Estimated by a model fitted to DFT

When Co₂MnSi (110) [Fm-3m] deposited on Bi₂In₄S₉ (001) [P2₁/m] is calculated with estimated r²SCAN+rVV10 (remark: this method failed a lab check: work of separation), the work of separation is 1.75 J/m².
When Ba₄As₂O (001) [I4/mmm] deposited on CaCO₃ (10-14) [R-3c] is calculated with estimated r²SCAN+rVV10, the work of separation is 0.58 J/m².
We ran estimated r²SCAN+rVV10 on RbCaF₃ (100) [Pm-3m] deposited on Cu₂CdSiTe₄ (001) [I-42m] and found that its work of separation is 0.33 J/m².
When BaTiF₆ (10-10) [R-3m] deposited on BaNiF₆ (10-10) [R-3m] is calculated with estimated r²SCAN+rVV10, the work of separation is 0.73 J/m².
We ran estimated r²SCAN+rVV10 on Pm-3m PrHg(100) on Cm InGa3N4(010) [wurtzite (11-20)] (remark: this method failed a lab check: work of separation) and found that its work of separation is 3.08 J/m².
We ran estimated r²SCAN+rVV10 on Rh (100) [Fm-3m] deposited on Al (110) [Fm-3m] and found that its work of separation is 5.61 J/m².
We ran estimated r²SCAN+rVV10 on Cs₂TeCl₆ (110) [Fm-3m] deposited on Sb₂TeSe₂ (0001) [R3m] and found that its work of separation is 0.19 J/m².
We ran estimated r²SCAN+rVV10 on ErAuSn (110) [F-43m] deposited on AlF₃ (10-14) [R-3c] and found that its work of separation is 1.19 J/m².